Surrogate-model predictions

Mobile interstitial Sb with charge -1 in Sc2O3 (Ia-3) (bixbyite) was studied in estimated r2SCAN, where its migration barrier equals 1.23 eV.
Within ML-estimated HSE06, the -2 state of C on P moving with a neighbouring V_P in GaP (zinc-blende) is found to have a hopping barrier for long-range diffusion of 2.7 eV.
Within ML-r2SCAN, migration of interstitial Si in InGaAs2 (P-4m2) (ordered zinc-blende, charge +4) is found to have a migration enthalpy of 1.42 eV.
Ga-site Na with an adjacent Ga vacancy with charge -5 in wurtzite GaN was studied in ML-r2SCAN, where its migration barrier equals 2.24 eV.
Within ML-predicted r2SCAN, mobile interstitial Sb carrying total charge 0 in AlAs (F-43m) (zinc-blende) is found to have a rate-limiting migration barrier of 0.85 eV.
Interstitial Ta atoms [+5] in HfZrO4 (Pc) (ordered ferroelectric) was studied in ML-predicted HSE06, where its kinetic barrier to long-range diffusion equals 2.49 eV.
Within ML-r2SCAN, the Br_C–V_C complex in TaC (rock-salt) is found to have a migration barrier of 3.68 eV.
Interstitial vanadium diffusion in SZn (F$\bar{4}$3m) (zinc-blende, q = +2) was studied in surrogate HSE06 hybrid DFT, where its migration barrier equals 1.3 eV.
Within ML-predicted r2SCAN, As migration by the vacancy mechanism in TiN (Fm-3m) (rock-salt, on Ti's site, paired with a vacancy of Ti) is found to have an energy barrier for diffusion (excluding formation) of 3.5 eV.
Within ML-predicted HSE06, interstitial Ni carrying total charge +3 in monoclinic ZrO2 is found to have a rate-limiting migration barrier of 3.25 eV.
The -1 state of interstitial Sb atoms in BAs (F-43m) (zinc-blende) was studied in ML-predicted HSE06, where its rate-limiting migration barrier equals 1.56 eV.
Fe(i)(+3) in LaAlO3 (R-3c) (rhombohedral) was studied in surrogate r2SCAN, where its rate-limiting migration barrier equals 2.11 eV.
Within ML-predicted r2SCAN, O-site Br with an adjacent O vacancy in the +1 charge state in β-Ga2O3 is found to have a kinetic barrier to long-range diffusion of 3.59 eV.
Mobile interstitial Pd carrying total charge 0 in GeO2 (rutile) was studied in surrogate HSE06, where its hopping barrier for long-range diffusion equals 0.35 eV.
O-site C with an adjacent O vacancy with charge +2 in hafnon, HfSiO4 was studied in estimated HSE06, where its diffusion barrier equals 2.33 eV.
The +2 state of Si_int in Cu2O (Pn-3m) (cuprite) was studied in surrogate r2SCAN, where its hopping barrier for long-range diffusion equals 0.7 eV.
Within surrogate HSE06, Co migration by the interstitial mechanism in SiC (P63mc) (4H, charge +3) is found to have a kinetic barrier to long-range diffusion of 3.32 eV.
Within ML-r2SCAN, the -1 state of the interstitial F atom in zinc-blende CdTe is found to have an activation energy for migration of 0.91 eV.
Within ML-predicted r2SCAN, Hf on Al moving with a neighbouring V_Al carrying total charge -2 in wurtzite AlN is found to have a migration energy of 2.69 eV.
Within ML-predicted HSE06, Fe migration by the interstitial mechanism in BeO (P63mc) (wurtzite, charge +3) is found to have an activation energy for migration of 1.69 eV.
Within ML-predicted HSE06, vacancy-mediated Hf_C (V_C partner) in the -1 charge state in C (Fd-3m) (diamond-cubic) is found to have a rate-limiting migration barrier of 9.22 eV.
Interstitial Co atoms carrying total charge 0 in BN (hexagonal) was studied in estimated HSE06, where its kinetic barrier to long-range diffusion equals 0.21 eV.
Within ML-estimated r2SCAN, substitutional Fe on the Si sublattice diffusing with a Si vacancy in the +2 charge state in Si (diamond-cubic) is found to have a migration barrier of 1.48 eV.
Co_i [+2] in ZnSe (zinc-blende) was studied in ML-estimated r2SCAN, where its diffusion barrier equals 0.42 eV.